# Properties predicted by machine learning for known or invented materials (not calculations)

crystal, space group, theory, result
gold nickel silicide (Au2NiSi4), "R-3m, no. 166", ML-r2SCAN, plasma frequency 5.88 eV
CaZnBi9Te6As5, "P3m1, no. 156", ML-r²SCAN+rVV10, plasma frequency 0.84 eV
beryllium rhodium oxide (BeRh4O8), "R-3m, no. 166", ML-r2SCAN, plasma frequency 1.42 eV
palladium hafnium antimonide (Pd2HfSb), "P63/mmc, no. 194", ML-r2SCAN, plasma frequency 3.64 eV
YAgNi3, I4mm, ML-r2SCAN, plasma frequency 3.50 eV
Y14Al36Cd4Au3, R-3m, ML-r2SCAN, plasma frequency 2.65 eV
Ca6V5Ga, Cmmm, ML-r2SCAN, plasma frequency 1.79 eV
Mo-Ni compound MoNi, "I-43m, no. 217", "ML-r²SCAN, from the Fermi surface", average Drude plasma frequency 4.04 eV